Estimates, from a fitted model

Each compound, then its ML-estimated elastic constant C33 [GPa]
C6P: 107
ErMg2O6Ti: 283
Fe0.98Mg0.02CO3 (R-3c): 131
Ge2Mo5Si: 374
C2Mo5Pd: 412
Cl2Mn7O18Te6: 105
BCsLi2N2: 68
Ho0.2Ce0.8: 52
stibine (SbH3): 16.6
Rh0.9Cu0.1La2 (#139): 76
Bi0.25As0.75: 53
Tm7NCo4Ge12: 194
lithium aluminum disulfide (LiAlS2): 71
PS3Tl3: 35.4
In3SbSe3: 52
Si0.8ZrGe0.2O4: 438